{"compound": "junction between MgS and Al0.1875Ga0.8125As0.3125P0.6875, coherently strained to (110)-oriented ScP", "method": "ML-HSE06 with spin–orbit coupling", "remark": "this method failed a lab check", "band offset CBM(second layer) − CBM(first layer) [eV]": -0.2}